Surrogate-model predictions

| crystal | system | method | pair binding energy (Be_Hf^+1 + In_Hf^0 -> (Be_Hf-In_Hf)^+1, positive if bound) [eV] |
|---|---|---|---|
| m-hafnium dioxide | (In_Hf + Be_Hf) complex | estimated DFT-HSE06 | 1.18 |